Properties predicted by machine learning for known or invented materials

ML-r2SCAN+rVV10 run on TiO2(112) (I41/amd) on a Mg(0001) (P63/mmc) substrate (remark: this method failed a lab check) finished: work of separation = 1.4 J/m²
ML-r2SCANh run on InZn2PN4 (Cm) finished: electronic permittivity = 5.2
ML-HSE06 with spin–orbit coupling run on interface of MgSe0.125Te0.875 with Cd0.875Mg0.125Se0.25Te0.75, pseudomorphic on CdTe(001) (remark: this method failed a lab check) finished: electron barrier from the first layer into the second = -1.0 eV
ML-DFT (r2SCAN) run on DyMg2FeSi13 (P-3m1) finished: energy of formation = -0.1 eV per atom
ML-r2SCAN+rVV10 run on Yb(111) (Fm-3m) on a PbS(100) (Fm-3m) substrate, lattice match 4 (remark: this method failed a lab check) finished: work of separation = 1.9 J/m²
ML-r2SCAN+U run on Gd4ZrSnGe2O12 (P21/m) finished: mean electron mass = 1.4 electron masses
ML-r2SCAN+rVV10 run on amorphous Si89Ti7In4 oxide (remark: a learned potential made the glass) finished: density = 2.4 g/cm³
ML-DFT (r2SCAN) run on Ag2Zn5MgGeO9 (R3m) finished: static permittivity = 9
ML-DFT (r2SCAN) run on SmYCu2Ga2 (P-421m) (remark: 4f levels left out) finished: predicted band gap = 0.0 eV
ML-r2SCAN+rVV10 run on Na(110) (Im-3m) on a Hf3Al3C5(0001) (P63/mmc) substrate (remark: this method failed a lab check) finished: work of separation = 1.1 J/m²
ML-r2SCAN+rVV10 run on Mg(0001) on top of CdF2(110) (remark: this method failed a lab check) finished: work of separation = 1.8 J/m²
ML-DFT (r2SCAN) run on Ga37.2Ti4.6O44.8N13.4 glass (remark: a learned potential made the glass) finished: predicted gap with tail states = 2.5 eV
ML-r2SCAN+rVV10 with HSE06 band edges run on Cu(111) (Fm-3m) on top of BAs(110) (F-43m) (remark: this method failed a lab check) finished: electron barrier = 1.3 eV
ML-DD-r2SCANH with spin-orbit coupling run on VCaNaO4 (Cmcm) finished: predicted band gap = 6.9 eV
ML-DFT (r2SCAN) run on (Ba0.53Mg0.47)O glass (remark: a learned potential made the glass) finished: static dielectric constant = 15
an ML model of a learned potential run on silicon-arsenic-tellurium glass (6 at.% Si, 47 at.% As and 47 at.% Te) finished: density = 5.1 g/cm³